Surrogate-model predictions

Calculations on an InSe(0001) [P6₃/mmc]/tetragonal Ba₂ZnN₂(110) stack with ML-r2SCAN+rVV10 yield an interfacial work of separation of 0.5 J/m^2. Calculations on a tetragonal LaOF(001)/orthorhombic FeSe₂(101) stack with ML-r2SCAN+rVV10 yield an interfacial work of separation of 1.1 J/m^2. With ML-r2SCAN+rVV10, we obtain for a rhombohedral NiS(022̄1)/orthorhombic Sn₂S₃(001) stack (remark: this method failed a lab check: work of separation) an interfacial work of separation of 0.5 J/m^2. With ML-r2SCAN+rVV10, we obtain for a tetragonal Mo₂B(001)/hcp Os(101̄0) stack an interfacial work of separation of 6.3 J/m^2.